compound & space group & case & theory & remark & trap level Et − Ev (+/0) [eV] \\
\hline
orthorhombic Be₂SiO₄ & Pmn2₁, no. 31 & beryllium on the silicon site & ML-hybrid DFT (HSE06) & further charges may be stable & 1.00 \\
tetragonal Cu₂MoSiS₄ & I-42m, no. 121 & substitutional antimony impurity at the molybdenum site & ML-hybrid DFT (HSE06) & further charges may be stable & 0.45 \\
MgSn(BO3)2 & R-3 & B vacancy & ML-hybrid DFT (HSE06) & further charges may be stable & 2.70 \\
monoclinic GaAl₂N₃ & Cm, no. 8 & substitutional carbon impurity at the nitrogen site & ML-hybrid DFT (HSE06) & further charges may be stable & 0.57 \\
rhombohedral ordered PbSe₀.₅S₀.₅ & R-3m, no. 166 & substitutional antimony impurity at the sulfur site & ML-hybrid DFT (HSE06) & further charges may be stable & 0.10 \\
orthorhombic CaSc₂O₄ & Cmcm, no. 63 & calcium self-interstitial & ML-r²SCAN with HSE06 band edges & further charges may be stable & 4.52 \\
trigonal BiAlWO₆ & P3, no. 143 & oxygen vacancy & ML-hybrid DFT (HSE06) & further charges may be stable & 3.02 \\
ZnIn2O4 & Fd-3m & interstitial Sc & ML-hybrid DFT (HSE06) & further charges may be stable & 2.95 \\
cubic AlP & F-43m, no. 216 & substitutional oxygen impurity at the phosphorus site & ML-hybrid DFT (HSE06) & further charges may be stable & 1.45 \\
trigonal BaCu₂GeS₄ & P3₁21, no. 152 & germanium on the copper site & ML-r²SCAN with HSE06 band edges & further charges may be stable & 1.61 \\
orthorhombic GeSe₂ & Fdd2, no. 43 & substitutional bromine impurity at the selenium site & ML-hybrid DFT (HSE06) & further charges may be stable & 1.46 \\
tetragonal TiGeO₄ & I4₁md, no. 109 & substitutional antimony impurity at the germanium site & ML-DD-RSH-CAM & further charges may be stable & 3.61 \\
orthorhombic Sc₂O₃ & Pna2₁, no. 33 & indium interstitial & ML-r²SCAN with HSE06 band edges & further charges may be stable & 4.61 \\
rhombohedral NaBeAsO₄ & R3, no. 146 & substitutional nitrogen impurity at the oxygen site & ML-r²SCAN with HSE06 band edges & further charges may be stable & 1.41 \\
orthorhombic ordered Hg₀.₅Cd₀.₅S & Pna2₁, no. 33 & substitutional cobalt impurity at the cadmium site & ML-r²SCAN+rVV10 with HSE06 band edges & further charges may be stable & 0.29 \\
monoclinic Ba₂MgN₂ & P2/m, no. 10 & substitutional sulfur impurity at the nitrogen site & ML-r²SCAN with HSE06 band edges & further charges may be stable & 1.48 \\
orthorhombic BiScO₄ & Cmmm, no. 65 & substitutional chlorine impurity at the oxygen site & ML-r²SCAN with HSE06 band edges & further charges may be stable & 1.72 \\
ZnTe & F-43m & Te vacancy & ML-hybrid DFT (HSE06) & further charges may be stable & 0.95 \\
rhombohedral ZrS₂ & R-3m, no. 166 & substitutional chromium impurity at the zirconium site & ML-hybrid DFT (HSE06) & further charges may be stable & 0.01 \\
monoclinic Cu₂CdSnTe₃S & Cm, no. 8 & substitutional antimony impurity at the tin site & ML-r²SCAN+rVV10 with HSE06 band edges & further charges may be stable & 0.41 \\
monoclinic NaSbO₂F₂ & P2₁, no. 4 & substitutional nitrogen impurity at the oxygen site & ML-r²SCAN with HSE06 band edges & further charges may be stable & 0.99 \\
orthorhombic Ba₂SiO₄ & Pnma, no. 62 & substitutional nickel impurity at the silicon site & ML-hybrid DFT (HSE06) & further charges may be stable & 0.72 \\
hexagonal Dy₂O₃ & - & substitutional hafnium impurity at the dysprosium site & ML-DD-RSH-CAM & further charges may be stable; 4f levels left out & 6.15 \\
rhombohedral AgScO₂ & R-3m, no. 166 & substitutional sulfur impurity at the oxygen site & ML-r²SCAN with HSE06 band edges & further charges may be stable & 0.41 \\
trigonal BaSb₂O₆ & P-31m, no. 162 & substitutional lanthanum impurity at the barium site & ML-DD-RSH-CAM & further charges may be stable & 6.32 \\
tetragonal ordered Mg₀.₅Cd₀.₅SnAs₂ & I-4, no. 82 & substitutional antimony impurity at the tin site & ML-r²SCAN+rVV10 with HSE06 band edges & further charges may be stable & 0.81 \\
cubic BaCaAlTaO₆ & F-43m, no. 216 & substitutional fluorine impurity at the oxygen site & ML-hybrid DFT (HSE06) & further charges may be stable & 4.74 \\
BS & R-3m & F on S's site & ML-r²SCAN+rVV10 with HSE06 band edges & further charges may be stable & 0.98 \\
tetragonal CsK₂TcO₄ & I-42m, no. 121 & oxygen vacancy & ML-r²SCAN with HSE06 band edges & further charges may be stable & 1.00 \\
tetragonal Li₂CdO₄ & I4₁/a, no. 88 & oxygen self-interstitial & ML-DD-RSH-CAM & further charges may be stable & 1.89 \\
Li2O2 & P63/mmc & N on O's site & ML-hybrid DFT (HSE06) & further charges may be stable & 0.90 \\
tetragonal BaAl₂O₄ & I-4, no. 82 & substitutional samarium impurity at the aluminum site & ML-r²SCAN with HSE06 band edges & further charges may be stable; 4f levels left out & 1.11 \\